Machine-learning estimates, not calculations

We ran ML-estimated r2SCAN+rVV10 on an orthorhombic Cu2SnTe3(101)/rock-salt InTe(111) junction and found that its work of separation is 0.81 J/m².
When a B2 ErMg(110)/cubic Ir(110) junction is calculated with ML-estimated r2SCAN+rVV10, the work of separation is 4.94 J/m².